{"formula": "AgHg3Cl8", "sg": "P-1", "xc": "ML-r2SCAN+rVV10", "electron band mass [m0]": 18.2}
{"formula": "As4O4(SO4)(OH)2", "sg": "Pca2_1", "xc": "ML-DFT-r2SCAN", "electron band mass [m0]": 1.83}
{"formula": "BiSbO2S", "sg": "R3m", "xc": "ML-r2SCAN+rVV10", "electron band mass [m0]": 0.34}
{"formula": "ErBiO3", "sg": "Ibca", "xc": "ML-DFT-r2SCAN", "electron band mass [m0]": 0.81}
{"formula": "K4NpInSn2Cl12", "sg": "C2/c", "xc": "ML-r2SCAN+rVV10, without spin-orbit coupling, over all directions", "electron band mass [m0]": 10.9}
{"formula": "Tb2Hf2O7", "sg": "P3m1", "xc": "ML-DFT-r2SCAN", "electron band mass [m0]": 0.91}
{"formula": "Be3Cd3MoWN8", "sg": "Cm", "xc": "ML-r2SCAN+rVV10", "electron band mass [m0]": 1.22}
{"formula": "Fe2Al4Ti5O18", "sg": "Cccm", "xc": "ML-r2SCAN+U", "electron band mass [m0]": 6.9}
{"formula": "B20H30Br2O2P2Pt", "sg": "P-1", "xc": "ML-r2SCAN+rVV10", "electron band mass [m0]": 6.7}
{"formula": "Li2BaV2O7", "sg": "Cmcm", "xc": "ML-DFT-r2SCAN", "electron band mass [m0]": 6.0}
{"formula": "ZnGa(CN2)N", "sg": "P63mc", "xc": "ML-r2SCAN+rVV10", "electron band mass [m0]": 0.40}
{"formula": "MnAl2Cl8", "sg": "Pc", "xc": "ML-r2SCAN+U+rVV10", "electron band mass [m0]": 14.8}
{"formula": "VCu3W2O10", "sg": "P2_1", "xc": "ML-r2SCAN+U", "electron band mass [m0]": 6.1}
{"formula": "ordered SrMg2.625Zn0.375Se4", "sg": "P-1", "xc": "ML-DFT-r2SCAN", "electron band mass [m0]": 0.30}
{"formula": "KLiPaCl6", "sg": "P-31c", "xc": "ML-r2SCAN+rVV10", "electron band mass [m0]": 40}
{"formula": "ordered AlGeTe0.5Se0.5", "sg": "R3m", "xc": "ML-r2SCAN+rVV10", "electron band mass [m0]": 0.35}
{"formula": "InSi8Sb", "sg": "Pmn2_1", "xc": "ML-HSE06 with spin-orbit coupling where it matters, over all directions", "electron band mass [m0]": 0.31}
{"formula": "CsRb25Te3As8C2", "sg": "R3", "xc": "ML-r2SCAN+rVV10", "electron band mass [m0]": 0.42}
{"formula": "ZnSO4", "sg": "F-43m", "xc": "ML-DFT-r2SCAN", "electron band mass [m0]": 0.57}
{"formula": "NaCrTe2", "sg": "P6_3mc", "xc": "ML-DFT-r2SCAN", "electron band mass [m0]": 0.76}
{"formula": "CaMg7Sn12O32", "sg": "P2_12_12_1", "xc": "ML-DFT-r2SCAN", "electron band mass [m0]": 0.33}
{"formula": "Mn(BrO3)2", "sg": "Pbca", "xc": "ML-r2SCAN+rVV10", "electron band mass [m0]": 2.28}
{"formula": "Li2Sc2HfSe6", "sg": "C2/m", "xc": "ML-DFT-r2SCAN", "electron band mass [m0]": 0.62}
{"formula": "TlHCrTe4", "sg": "P21/m", "xc": "ML-DFT-r2SCAN", "electron band mass [m0]": 0.59}